Estimated by a model fitted to DFT

Calculations on the N interstitial paired with an interstitial K atom at nearest-neighbour distance in polar orthorhombic HfO2 with estimated HSE06 yield an energy released by the reaction K_i(+1) + N_i(+3) → K_i–N_i(+4) of -0.09 eV.

With estimated HSE06, we obtain for a complex of Hf substituting for Al and In in place of one Al atom in α-Al2O3 a complex binding energy for total charge -3 of 1.05 eV.